Machine-learning estimates for possibly hypothetical materials (not first-principles results)

Formula & Method & Interface energy [J/m²] \\
\hline
film of YRh on 4H-SiC(0001) & ML-r2SCAN & 1.28 \\
film of Hf on CdSe(000-1) & ML-r2SCAN & -0.65 \\